formula, symmetry, case, method, remark, result
TiAl3(101) (I4/mmm) on top of SrTiO3(100) (Pm-3m), -, -, ML-r²SCAN+rVV10 with HSE06 band edges, this method failed a lab check, Schottky barrier Φn 0.24 eV
amorphous As15Ga38Se47, -, -, ML-r²SCAN+rVV10, a learned potential made the glass, elastic modulus 40.2 GPa
monoclinic GeSiTe4, P21/c, -, ML-HSE06, -, predicted energy gap 1.12 eV
Bi10Se63Sn27 glass, -, -, ML-r²SCAN with HSE06's shift, a learned potential made the glass; this method failed a lab check, predicted optical band gap (Tauc) 1.05 eV
Li2Mn2Si2O7, Ama2, "(120) surface, from the bulk band edges", ML-r²SCAN+U, -, ionization potential (IP) 5.27 eV
a-HfSiO4 with a Mn metal gate, -, -, ML-r2SCAN, a learned potential made the glass, unrelaxed work of separation 1.64 J/m²
Ti0.54Ta0.35Ba0.11O2.065 glass, -, -, ML-r²SCAN with HSE06's shift, a learned potential made the glass; this method failed a lab check, predicted optical band gap (Tauc) 4.23 eV
orthorhombic As3NaSc4, Cmcm, (101) surface, ML-r²SCAN+rVV10, -, E_surf 0.91 J/m²
orthorhombic CoGe3N9ScTaZn3, Pnma, -, ML-r2SCAN, -, electron effective mass 1.02 mₑ
As7Ge32Sb11Se50 glass, -, -, ML-r²SCAN+D3, a learned potential made the glass, predicted band gap excluding tail states 1.42 eV
Ca0.82Zr0.15Ta0.03O1.195 glass, -, -, ML-r2SCAN, a learned potential made the glass, dielectric constant κ (static) 15.4
monoclinic O9Sn2Sr3V, C2/m, -, ML-r²SCAN+U, without LO-TO splitting, top zone-centre optical mode 816 cm⁻¹
monoclinic Ca4N4Si, P21/c, tantalum-for-nitrogen substitution (Ta(N)), ML-r²SCAN with HSE06 band edges, further charges may be stable, (+/0) charge transition level above the VBM 1.91 eV
rhombohedral BiCa3Pd12, R3m, -, ML-r2SCAN, -, bulk modulus B 119 GPa
InGa6Ge2Ru15, Pmma, (001) surface, ML-RPBE, -, adsorption energy of OH calculated with the RPBE functional 0.29 eV
TiAl(101)/Nb2O5(100) interface, -, -, ML-r²SCAN+rVV10, this method failed a lab check, separation work 2.74 J/m²
Nb(110) (Im-3m) on top of ThO2(111) (Fm-3m), -, -, ML-r²SCAN+rVV10 with HSE06 band edges, this method failed a lab check, Schottky barrier Φn 1.70 eV
"Al(100) (Fm-3m) on top of Dy2O2Te(101) (I4/mmm), lattice match 3", -, -, ML-r²SCAN+rVV10 with HSE06 band edges, this method failed a lab check; 4f levels left out, Schottky barrier Φn 0.69 eV
Cu3Ge(100) (Pmmn) on top of BN(110) (F-43m), -, -, ML-r²SCAN+rVV10 with HSE06 band edges, this method failed a lab check, Schottky barrier Φn 2.63 eV
hexagonal AlZr2, P63/mmc, (20-21) surface, ML-r²SCAN+rVV10, -, WF 3.78 eV
"a-Al2O3 with an AgAl metal gate, with 4.5 O/nm² at the interface", -, -, ML-r2SCAN, a learned potential made the glass, unrelaxed work of separation 3.15 J/m²
monolayer GeSe on Pd(111), -, -, ML-r²SCAN+rVV10, -, unrelaxed work of separation W_sep 2.26 J/m²
Mg2NF(001) (I41/amd) on CdS(110) (F-43m), -, -, ML-r²SCAN+rVV10 with HSE06 band edges, -, ΔEv (Mg2NF relative to CdS) 0.30 eV
Al0.52Lu0.26Y0.22O1.5 glass, -, -, ML-r2SCAN, a learned potential made the glass, dielectric constant κ (static) 12.3
monoclinic AsCs3La2O21S10, P21, -, ML-r2SCAN, without LO-TO splitting, top zone-centre optical mode 1179 cm⁻¹
Mg4LaBiTa2O12, P21, temperature: 300, ML-r2SCAN, -, "average LTC at 300 K excluding isotope scattering, from r2SCAN Boltzmann transport calculations 2.41 W/(m K)"
monoclinic Hf5I30Na10O2, C2/m, -, ML-r²SCAN+rVV10, -, bulk modulus B 12.5 GPa
triclinic C5H18B9N, P-1, -, ML-r2SCAN, without LO-TO splitting, top zone-centre optical mode 3217 cm⁻¹
V(110)/MoO3(100) interface, -, -, ML-r²SCAN+rVV10 with HSE06 band edges, -, Schottky barrier Φn 0.35 eV
orthorhombic Ge3Ir2O15Pt2Si3, Pnma, -, "ML-r²SCAN, without spin-orbit coupling, over all directions", -, electron effective mass 1.48 mₑ
tetragonal Co9Fe5Hf8Mn6Ti12, P4/mmm, -, ML-r2SCAN, -, Drude plasma frequency 2.85 eV
Ge/In0.25Al0.75As0.5625Sb0.4375 interface on a (110) GaAs substrate, -, -, ML-HSE06 with spin–orbit coupling, this method failed a lab check, ΔEv (Ge relative to In0.25Al0.75As0.5625Sb0.4375) 0.24 eV